compound	space group	theory	formation enthalpy with spin-orbit coupling [eV per atom]
Sr8NaBi5	I-4	ML-r²SCAN+rVV10	-1.02